formula, symmetry, case, method, remark, result
PbHg4CdMg3Sn3O16, P2, -, ML-r²SCAN, -, estimated E_gap 0.9 eV
interface between La2O3 and Ge7Sn, -, -, ML-r2SCAN with hybrid band edges, a learned potential made the glass; this method failed a lab check, conduction band offset (insulator relative to the semiconductor) 3.1 eV
Mn2BaGeSb4, "P3121, #152", -, ML-DD-r2SCANH with spin-orbit coupling, -, estimated E_gap 0.4 eV
bilayer MnAsS, -, -, ML-r2SCAN+rVV10, this method failed a lab check, work of separation W_sep 0.45 J m⁻²
"amorphous tantalum-germanium-arsenic (44 at.% Ta, 15 at.% Ge and 41 at.% As)", -, -, ML-r2SCAN with HSE06's shift, a learned potential made the glass; this method failed a lab check, estimated Tauc band gap 2.2 eV
Ca2N/ML InSe contact, -, -, ML-r2SCAN+rVV10 with HSE06 band edges, this method failed a lab check, n-type barrier height 0.4 eV
ZrO2–Y3Ta interface, -, -, ML-r²SCAN, a learned potential made the glass, work of separation with slabs frozen at the interface geometry 4.5 J m⁻²
Yb3Ni, Cmcm, -, ML-r²SCAN, -, plasma frequency ω_p 2.0 eV
(001)-oriented Ir6CrW5 surface, "Immm, #71", -, ML-RPBE, -, "OOH adsorption energy using the revised PBE functional of Hammer, Hansen and Nørskov 2.7 eV"
Sc2Se3, "Immm, #71", "migration of the selenium interstitial, path: the easiest", ML-r2SCAN+rVV10 on a learned potential's paths, -, migration barrier E_m 0.5 eV
amorphous Hf0.8Zr0.2O2 on InP, -, -, ML-r2SCAN with hybrid band edges, a learned potential made the glass; this method failed a lab check, conduction band offset (insulator relative to the semiconductor) 2.5 eV
BAs(110)/hexagonal Si3N4(0001) interface, -, -, ML-r2SCAN+rVV10 with HSE06 band edges, -, hole barrier from the film into the substrate 1.6 eV
amorphous ITZO (In:Sn:Zn = 53:42:5), -, -, ML-r²SCAN, a learned potential made the glass, low-frequency dielectric constant 16
"amorphous tungsten-platinum-cobalt-boron (45 at.% W, 35 at.% Pt, 15 at.% Co and 5 at.% B)", -, -, ML-r²SCAN, a learned potential made the glass, material density 16.5 g/cm^3
SnBaF6, "R-3, #148", "antimony atom occupying a tin lattice site (Sb_{Sn}), under the most favorable growth conditions for the defect", ML-r2SCAN with HSE06 band edges, further charges may be stable, formation energy ΔE_f with the Fermi level at the center of the bandgap -0.9 eV
(112)-oriented ScAsSe surface, "I4/mmm, #139", -, ML-r²SCAN, -, E_vac − E_F 4.8 eV
BaAs2O6, "P63/mcm, #193", -, ML-r²SCAN, -, clamped-ion permittivity ε_∞ computed with the r2SCAN functional 3.3
Be2MgF6, "C2/c, #15", gold atom occupying a magnesium lattice site (Au_{Mg}), ML-r2SCAN with HSE06 band edges, further charges may be stable, (0/1-) acceptor level above the valence band 6.1 eV
BaLaFeMoO6, P21/m, -, ML-r2SCAN+rVV10, -, effective mass of electrons 2.4 m_e
AlCa3P3, "C2221, #20", "sulfur atom occupying a calcium lattice site (S_{Ca}), under the most favorable growth conditions for the defect", ML-r2SCAN+rVV10 with HSE06 band edges, further charges may be stable, formation energy ΔE_f with the Fermi level at the center of the bandgap 2.7 eV
Ga2Cu7Ni8Sb2, C2/m, -, ML-r²SCAN, -, plasma frequency ω_p 4.5 eV
NbCe3S8, "R-3m, #166", -, ML-r2SCAN+rVV10, -, formation energy per atom -1.7 eV per atom
Ta2FeTe6, "P2, #3", -, "ML-r2SCAN+rVV10, quasi-harmonic to first order", -, α_V/3 at 300 K (r2SCAN) 13 ppm/K
Be4HgSe4S, "Cm, #8", -, ML-r²SCAN, -, shear modulus μ 43 GPa